Surrogate-model predictions

3C-silicon carbide, nitrogen–vacancy pair moving on the silicon sublattice, 1- charge state by ML-predicted r2SCAN => migration barrier 5.83 eV
monoclinic hafnium oxide, lanthanum–fluorine complex (La(Hf)–F(O)) by ML-HSE06 (remark: shallow levels aren't counted) => transition level above valence band (0/-2) 5.6 eV
silicon-I, selenium–antimony complex (Se(Si)–Sb(Si)) by surrogate HSE06 => binding energy (positive if they attract) (Sb_Si(+1) + Se_Si(0) + e⁻ → Sb_Si–Se_Si(0)) 0.78 eV
monoclinic ZrO2 (P21/c), C on O's site next to W on Zr's site by ML-estimated HSE06 => binding energy (positive if they attract) (C_O(+3) + W_Zr(+1) → C_O–W_Zr(+4)) 0.51 eV